# ML estimates for possibly hypothetical materials (not calculations)

We ran ML-r²SCAN on an amorphous SiO2/HfO2 gate stack with 50% Rb–50% Zr oxide dipole layer (remark: a learned potential made the glass; this method failed a lab check; the HfO2 is largely crystalline) and found that its threshold shift is -1.154 V. When the neutral O vacancy in Fe3V2Sb(PO4)6 (R3) (O-rich limit) is calculated with ML-r²SCANh, the formation energy is 3.64 eV. We ran ML-r²SCAN on the (100) surface of FeAs4 (C2221) and found that its ionization potential is 5.03 eV. When Na6Au2O (Fm-3m) is calculated with ML-r²SCAN, the mean linear thermal expansion at 300 K is 33.1 ppm/K. We ran ML-r²SCAN on a single strontium impurity atom in P (Fm-3m) and found that its heat of solution from its element is -0.30 eV. When Y5Si3 deposited on GaP(110) is calculated with ML-r²SCAN, the interface energy is -0.85 J/m². We ran ML-r²SCAN on VP on GaP(110) and found that its interface energy is 1.57 J/m². We ran ML-r²SCAN+rVV10 and HSE06 on Ba2GdCl7 (P21/c) and found that its static dielectric constant is 9.1. When Ga2Te3 (Cm) is calculated with ML-r²SCAN and r²SCAN+rVV10, the electronic permittivity is 9.5. We ran ML-r²SCAN with HSE06 band edges on a N-on-O substitution in SrSn(PO4)2 (C2/c) (remark: further charges may be stable) and found that its transition level above valence band (0/-1) is 2.72 eV. When Nb on W's site in WMoS4 (Cmm2) is calculated with ML-r²SCAN+rVV10 with HSE06 band edges (remark: further charges may be stable), the transition level above valence band (+1/0) is 0.01 eV. We ran ML-HSE on the (011) surface of Y2S4O15 (P21/c) (from the bulk band edges) and found that its ionization potential is 9.69 eV. When ZnLi3As3Te (Pmn21) is calculated with ML-HSEsol, the estimated band gap is 1.26 eV. We ran ML-HSE on a Ta-on-Ti substitution in TiO2 (P42/mnm) (remark: further charges may be stable) and found that its transition level above valence band (+1/0) is 3.22 eV. When AcLa3ScAl3O12 (P63) is calculated with ML-r²SCAN, the static dielectric constant is 24.6. When SnGe3Se4 (Pbam) is calculated with ML-r²SCAN, the formation energy is -0.26 eV per atom.